Machine-learning estimates, not calculations

Crystal  Theory  Remark  Work of separation [J m-2]
TaON(111̄) (P2₁/c)/RbCl(100) (Fm3̄m) junction  estimated r2SCAN+rVV10  -  0.47
VN(100) (Fm3̄m)/PtSe₂(0001) (P3̄m1) junction  estimated r2SCAN+rVV10  -  0.66
TiSi₂(010) (Cmcm)/MgCu₂(100) (Fd3̄m) junction  estimated r2SCAN+rVV10  -  3.21
P63/mmc Zr3Al3C5(0001) on Fm-3m MgO(100)  estimated r2SCAN+rVV10  this method failed a lab check: work of separation  1.22
Al₂O₃(011̄2) (R3̄c)/BaTe₃(100) (P4̄2₁m) junction  estimated r2SCAN+rVV10  -  0.32
LaRu₂(111) (Fd3̄m)/Cr₃C₂(001) (Pnma) junction  estimated r2SCAN+rVV10  -  3.04
P4/nmm LaSF(001) on Fm-3m NaI(100)  estimated r2SCAN+rVV10  -  0.22
R-3m B6As(0001) on Fm-3m Be2C(111)  estimated r2SCAN+rVV10  -  1.74
HgIn(112̄0) (R3̄m)/ScPtSb(110) (F4̄3m) junction  estimated r2SCAN+rVV10  this method failed a lab check: work of separation  1.51
Fm-3m Ca(111) on P63/mmc MoSe2(0001)  estimated r2SCAN+rVV10  this method failed a lab check: work of separation  1.15
TaO₂(110) (P4₂/mnm)/RbErO₂(0001) (R3̄m) junction  estimated r2SCAN+rVV10  this method failed a lab check: work of separation  0.39
V₃B₄(001) (Immm)/TaAs(103) (I4₁md) junction  estimated r2SCAN+rVV10  -  3.54
Nb₅Si₃(100) (I4/mcm)/GdSb(100) (Fm3̄m) junction  estimated r2SCAN+rVV10  -  2.53
GaN(112̄0)/Li(110) interface  estimated r2SCAN+rVV10  this method failed its lab check  1.84
Fe(110) (Im3̄m)/Hf₃Al₃C₅(0001) (P6₃/mmc) junction  estimated r2SCAN+rVV10  -  3.39
Nb(110) (Im3̄m)/AlN(112̄0) (P6₃mc) junction  estimated r2SCAN+rVV10  this method failed a lab check: work of separation  2.49
Au(100) (Fm3̄m)/CsPbBr₃(100) (Pm3̄m) junction  estimated r2SCAN+rVV10  this method failed a lab check: work of separation  0.66
Mo₂GaC(0001) (P6₃/mmc)/Pd₇Se₂(001) (P2₁/c) junction  estimated r2SCAN+rVV10  -  3.9
Nb₂O₅(100)/Ni(001) interface  estimated r2SCAN+rVV10  this method failed a lab check: a work of adhesion's change between two substrates  1.55
LaRh(010) (Cmcm)/Ti₂O(011̄1) (P3̄m1) junction  estimated r2SCAN+rVV10  -  2.06
LaRh₂(111) (Fd3̄m)/Ar(111) (Fm3̄m) junction  estimated r2SCAN+rVV10  this method failed a lab check: work of separation  0.12
Im-3m Nb(110) on Pnnm In4Te3(010)  estimated r2SCAN+rVV10  this method failed a lab check: work of separation  1.18
CoPt(101) (P4/mmm)/SrV₂O₆(100) (Pnma) junction  estimated r2SCAN+rVV10  this method failed a lab check: work of separation  0.54
MoP(101̄1) (P6̄m2)/Y₆WO₁₂(101̄1) (R3̄) junction  estimated r2SCAN+rVV10  this method failed a lab check: work of separation  1.9
FePt(001) (P4/mmm)/ZrRh₃(111) (Pm3̄m) junction  estimated r2SCAN+rVV10  -  4.48
I-42d MgGeAs2(110) on Fm-3m SrCl2(111)  estimated r2SCAN+rVV10  -  0.38
Yb(111) (Fm3̄m)/Ta₃Al₂C(110) (P4₁32) junction  estimated r2SCAN+rVV10  -  2.3
ThNi₂(101̄0) (P6/mmm)/NbSb₂(001) (C2/m) junction  estimated r2SCAN+rVV10  -  3.86
Al-terminated Ta₂AlC(0001)/Ga(010) interface  estimated r2SCAN+rVV10  this method has passed no lab check, and failed one on pairs that react  2.36
YPt₂(111) (Fd3̄m)/KO(010) (Cmce) junction  estimated r2SCAN+rVV10  this method failed a lab check: work of separation  1.38
TlCl(110) (Pm3̄m)/LaTaO₄(001) (P2₁/c) junction  estimated r2SCAN+rVV10  -  0.95
MnIr(101) (P4/mmm)/Ta₂N(0001) (P3̄1m) junction  estimated r2SCAN+rVV10  -  5.3